Values estimated by a neural network (not simulated directly):

With ML-r²SCAN, we obtain for tetragonal Ga$_{3}$Mn$_{2}$ [P4/mmm] an Im ε$_{inter}$ at ħω = 2 eV of 23.1.
With ML-r²SCAN, we obtain for rhombohedral CuPt$_{3}$Ti$_{4}$ [R$\bar{3}$m] an Im ε$_{inter}$ at ħω = 2 eV of 13.1.
With ML-r²SCAN, we obtain for Y3Hf3C [Fd-3m] an Im ε$_{inter}$ at ħω = 2 eV of 17.1.
With ML-r²SCAN, we obtain for tetragonal SnPt$_{2}$VY [I$\bar{4}$m2] an Im ε$_{inter}$ at ħω = 2 eV of 19.6.
Calculations on tetragonal PbAg$_{2}$Na$_{3}$Br$_{9}$ [P$\bar{4}$m2] with ML-r2SCAN+rVV10 yield an Im ε$_{inter}$ at ħω = 2 eV of 1.06.
Calculations on cubic Ba$_{10}$Ca$_{5}$P$_{3}$Ir$_{6}$ [Fm$\bar{3}$m] with ML-r²SCAN yield an Im ε$_{inter}$ at ħω = 2 eV of 13.1.
With ML-r²SCAN, we obtain for hexagonal ZnLaSi$_{3}$Sb$_{2}$ [P6$_{3}$/mmc] an Im ε$_{inter}$ at ħω = 2 eV of 20.1.
Calculations on Hf25V2Fe6Co4Si3 [I4/mmm] with ML-r²SCAN yield an Im ε$_{inter}$ at ħω = 2 eV of 22.8.
With ML-r2SCAN+rVV10, we obtain for orthorhombic CoY$_{5}$Sb$_{2}$ [Pbam] an Im ε$_{inter}$ at ħω = 2 eV of 12.7.
With ML-r²SCAN, we obtain for tetragonal AlZnCuPd [P4mm] an Im ε$_{inter}$ at ħω = 2 eV of 3.23.
Calculations on tetragonal Co$_{5}$Ti$_{4}$Au [P4/mmm] with ML-r²SCAN yield an Im ε$_{inter}$ at ħω = 2 eV of 22.6.
With ML-r2SCAN+rVV10, we obtain for Au2SnSbS4 [Pmn21] an Im ε$_{inter}$ at ħω = 2 eV of 10.0.
Calculations on K₃RbTi₄Cr₁₂O₃₂ [Pm, No. 6] with ML-r2SCAN+U yield an Im ε$_{inter}$ at ħω = 2 eV of 0.85.
Calculations on BaAuGa2Sb [I4mm] with ML-r²SCAN yield an Im ε$_{inter}$ at ħω = 2 eV of 20.8.
With ML-r²SCAN, we obtain for orthorhombic PtIrMnTa [Pmmm] an Im ε$_{inter}$ at ħω = 2 eV of 28.1.
Calculations on rhombohedral Al$_{15}$YSc$_{4}$ [R$\bar{3}$m] with ML-r²SCAN yield an Im ε$_{inter}$ at ħω = 2 eV of 31.4.
Calculations on ScPd6Ag [P4/mmm] with ML-r²SCAN yield an Im ε$_{inter}$ at ħω = 2 eV of 19.8.
With ML-r²SCAN, we obtain for BaAgLi2Sn [Imm2] an Im ε$_{inter}$ at ħω = 2 eV of 12.9.
With ML-r²SCAN, we obtain for orthorhombic In$_{9}$Au$_{2}$Sr$_{3}$ [Immm] an Im ε$_{inter}$ at ħω = 2 eV of 24.3.
Calculations on Y₂Si₅ZnB₂ [P4/mbm, No. 127] with ML-r²SCAN yield an Im ε$_{inter}$ at ħω = 2 eV of 22.9.
With ML-r2SCAN+rVV10, we obtain for PTeSe [C2/m] an Im ε$_{inter}$ at ħω = 2 eV of 14.2.
Calculations on orthorhombic Sn$_{2}$ZnCa$_{3}$ [Pnma] with ML-r²SCAN yield an Im ε$_{inter}$ at ħω = 2 eV of 23.1.
With ML-r²SCAN, we obtain for AuPt [Cmcm] an Im ε$_{inter}$ at ħω = 2 eV of 18.1.
With ML-r²SCAN, we obtain for cubic W$_{2}$OsMoV$_{2}$Ta$_{2}$ [Fm$\bar{3}$m] an Im ε$_{inter}$ at ħω = 2 eV of 26.2.
With ML-r²SCAN, we obtain for orthorhombic Tb$_{3}$MgY [Cmcm] an Im ε$_{inter}$ at ħω = 2 eV of 18.4.
With ML-r²SCAN, we obtain for TiCo5MoRh5Au4 [P4/mmm] an Im ε$_{inter}$ at ħω = 2 eV of 33.1.
Calculations on tetragonal Ag$_{4}$ScZr [P4/mmm] with ML-r²SCAN yield an Im ε$_{inter}$ at ħω = 2 eV of 19.5.
With ML-r²SCAN, we obtain for tetragonal Cu$_{3}$Pd$_{4}$Sr$_{2}$Ge [P$\bar{4}$m2] an Im ε$_{inter}$ at ħω = 2 eV of 14.1.
Calculations on tetragonal Pd$_{2}$Ga$_{9}$Al [P$\bar{4}$] with ML-r²SCAN yield an Im ε$_{inter}$ at ħω = 2 eV of 34.7.
With ML-r²SCAN, we obtain for orthorhombic InAgV$_{4}$ [Cmmm] an Im ε$_{inter}$ at ħω = 2 eV of 26.0.
Calculations on La2Pt2Si3 [Cmcm] with ML-r²SCAN yield an Im ε$_{inter}$ at ħω = 2 eV of 19.1.
With ML-r²SCAN, we obtain for monoclinic Sr$_{4}$Ge$_{5}$Si$_{2}$ [P2/m] an Im ε$_{inter}$ at ħω = 2 eV of 13.9.